Properties predicted by machine learning (not first-principles results):

a-Co76B10Sr14 by ML-r²SCAN (remark: a learned potential made the glass; the modulus is about 15% above a fully relaxed glass's) → Young's modulus 82 GPa